Rough figures, taken from calculations and perturbed at random

approximate HSE06 run on polar orthorhombic HfO2, complex of a Sc_Hf substitution and tantalum in place of one hafnium atom (remark: some electrons of Sc_Hf–Ta_Hf(-5) may be the host's own; Sc_Hf–Ta_Hf(-5) may not be converged; some electrons of Sc_Hf–Ta_Hf(-6) may be the host's own; Sc_Hf–Ta_Hf(-6) may not be converged) finished: transition level above valence band (-5/-6) = 6.18 eV